Compound & Symmetry & Theory & 33 component of the elastic stiffness tensor in Voigt notation [GPa] \\
\hline
EuAu$_{2}$Bi$_{2}$ & I4/mmm & ML-r2SCAN meta-GGA & 98 \\